Task: estimate the ML-DFT-r2SCAN result for the (221) NbAl7AgBiPd6 surface (space group P4/mbm, tetragonal).
Answer: WF 4.42 eV

Q: What does ML-DFT-HSE06 give for Sr2GePbBr4Cl4 (space group P4/mmm, tetragonal)?
A: The estimated electronic band gap is 2.47 eV.

Q: What does ML-DFT-HSE06 give for YGd3V4O16 (space group C222, orthorhombic)?
A: The electronic contribution to the dielectric constant is 3.82.

Q: What does ML-DFT-r2SCAN give for largely disordered NiSr on HfO2, with 4.5 interfacial O atoms per nm² (remark: a learned potential made the glass; this method failed a lab check)?
A: The effective work function is 3.43 eV.

Task: estimate the ML-DFT-r2SCAN result for the (100) TaTe surface (space group Pbca, orthorhombic).
Answer: WF 4.45 eV

Q: What does ML-HSE06 + spin-orbit coupling give for the Al0.5In0.5P/In0.125Al0.375Ga0.5As0.8125Sb0.1875 interface, coherently strained to (001)-oriented In0.1875Al0.8125P (remark: this method failed a lab check)?
A: The valence band offset of In0.5Al0.5P with respect to In0.125Al0.375Ga0.5As0.8125Sb0.1875 is -0.99 eV.

Q: What does ML-r2SCAN+rVV10 give for Cr-H glass (50 at.% H, balance Cr, 2.018 g/cc) (remark: a learned potential made the glass)?
A: The elastic modulus is 132 GPa.

Task: estimate the ML-DFT-PBEsol result for the (110) Th2ZnGe2 surface (space group P4/mbm, tetragonal).
Answer: surface energy σ 1.33 J/m²